Properties predicted by machine learning for real and hypothetical materials (not calculations):

[ML-r2SCAN meta-GGA] a-SiO₂/(Be,V)Ox/a-HfO₂ (interlayer with Be:V = 50:50 and 10.9×10¹⁴ cations cm⁻²) (remark: a learned potential made the glass; this method failed a lab check; the HfO2 is largely crystalline): threshold shift = -0.007 V
[ML-r2SCAN with HSE06 band edges] Rb3Ta2Ag2Te3Se4 [P-1], Al on Ta's site, in the growth that favours it most (remark: further charges may be stable): formation energy with Fermi level in mid gap = 0.92 eV
[an ML model of a dielectric-dependent hybrid with spin–orbit coupling] interface of Ba₀.₅Pb₀.₅SnO₃ with BaSn₀.₂₅Ge₀.₇₅O₃, strained to Ba₀.₅Pb₀.₅SnO₃ (001) (remark: this method failed a lab check): electron barrier from the first layer into the second = -1.40 eV
[an ML model of a learned potential] a-Ga-Si (17 at.% Si, balance Ga): density = 4.54 g/cm³
[ML-HSE06 hybrid DFT] Cs₈Ga₇TcO₁₆(OH)₄ [P1]: estimated band gap = 2.62 eV
[ML-r2SCAN+rVV10] F4̄3m InSb (110) on top of P6₃mc ZnO (112̄0) (remark: this method failed a lab check): work of separation = 0.66 J/m²
[ML-r2SCAN+rVV10 with HSE06 band edges] I4/mmm Pt₂Si (101)/P2₁/c Ba₃P₁₄ (011) (remark: this method failed a lab check): electron barrier = 1.02 eV
[ML-r2SCAN+rVV10 with HSE06 band edges] Cu (111)/single-layer HfSe₂ junction (remark: this method failed a lab check): electron barrier = 0.17 eV